Estimates, from a fitted model

Columns: ML-estimated Debye temperature [K]; ML-estimated volume per atom [Å³]; ML-estimated Young's modulus [GPa]
Ca3ZnPtO6: 438 12.22 157
KPd2S2: 220 20.6 48.7
CuTe8Se5: 169 29.2 35.6
B2Te3: 188 25.2 37.6
La2.3Pr0.7Ni1.89Sn7: 244 24.5 93
BaSi3Ag: 369 21.1 110
Ba2LiCl5: 232 26.8 36.8
FCo: 371 11.43 88
OsGa0.2Si1.8: 462 13.99 283
SrPd2P1.96Si0.04: 300 17.42 133
Ta2Ru: 324 16.33 271
TiZnCo2Ni2 [No. 216]: 387 12.24 191
AgSe2: 186 22.7 42.8
CdCo3C: 415 11.28 222
SmMnNi4: 327 14.34 140
YGa1.9Al0.1: 333 20.9 132
Ir2GaC [No. 194]: 272 12.54 208
Na2Co3S4: 277 17.74 57
Ta3Al2FeC: 394 13.87 320
Ti5Ga0.4Sn1.6Al: 395 17.70 156
Al1.58S0.42: 427 18.84 91
Fe1.8Ni0.96Rh0.24P0.8Ge0.2 [No. 82]: 382 11.94 176
Cr2Cu2O7: 376 12.22 78
LaCd4P12: 310 21.5 82
Hf7Ni3: 187 18.43 87
La2SbNi2: 217 23.0 71
NaVCuO4: 429 11.88 91
Nb2.9Mo0.1In: 255 18.50 135
HfAu2: 214 18.02 134
V1.13Te0.62Se1.38: 205 21.0 53
Hf2NiH14N12: 363 8.96 46.6
Zr2Ni0.13Fe0.87: 254 18.88 73